ML estimates for real and hypothetical materials.

Calculations on monoclinic Tl3Sc2YO6 in C2/m, monoclinic with ML-HSE yield an estimated band gap of 1.78 eV.

With ML-HSE, we obtain for YMg3InWN6 in Pmm2 an estimated band gap of 2.89 eV.